Wherever a method is named below, the value is a machine-learned estimate of what it would give, not a calculation or measurement. Some random noise has been added.

The ML-r2SCAN functional places the segregation energy (final minus initial energy as the dopant leaves the semiconductor interior for the best interface site) for one Mo atom in an interstitial position at the interface of TaGe2 on Ge(111) (remark: an idealized interface) at -4.4 eV.
The short answer is that the ML-HSE06 pair binding strength (energy by which the neutral pair lies below its separate neutral constituents) for the nearest-neighbour configuration of a single Zn interstitial and Au substituting for Y in bixbyite Y2O3 is 6.07 eV.
Result for one Cl atom in an interstitial position at the interface of Ga on Si(110) (remark: an idealized interface), ML-r2SCAN level, segregation energy (negative when the best interface site is more stable than a site inside the semiconductor): -2.5 eV.
As for the interface between Cu(001) and C40-type TaSi2(0001) containing 5.1e14 Al atoms per square centimetre (remark: this method has passed no lab check, and failed one on pairs that react), the relaxed separation work (lower of the values for leaving the impurity on the film or on the substrate) with ML-r2SCAN+rVV10 comes out at 3.5 J/m².
For the binding energy (neutral pair relative to its separate neutral parts, positive if bound) for the first-neighbour pair formed by the Zr_i defect and one Sn atom in place of a host Ge atom in SiGe (F-43m), the ML-HSE06 value is 0.3 eV.
Next is the Sr(001)/SnO(001) (litharge structure) interface after the addition of Cr at 2.67 monolayer coverage (remark: not checked against measurements), where ML-r2SCAN puts the relaxed work of separation at 0.8 J/m2.
Note on an extra Zn atom between lattice sites at the boundary between Si(110) and a film of Ag (fcc) (remark: an idealized interface): solute segregation energy (energy with the dopant at its preferred interface site less that with it in the semiconductor) with ML-r2SCAN is about -2.0 eV.
Turning to interstitial Na in the first coordination shell of S on the F sublattice in fluorite CaF2, the ML-HSE06 neutral binding energy (referenced to the two isolated neutral defects, positive if pairing is favoured) amounts to 5.1 eV.
